Nb4PC3 (C2/c) was studied in ML-DFT (r2SCAN), where its 650 nm reflectance equals 60 %. Within ML-DFT (r2SCAN), YScIn2 (Imma) is found to have a 650 nm reflectance of 54 %. Within ML-DFT (r2SCAN), GdCd (Pm-3m, #221) is found to have a 650 nm reflectance of 52 %. Within ML-DFT (r2SCAN), MnAl2As3 (R3m, #160) is found to have a 650 nm reflectance of 24 %.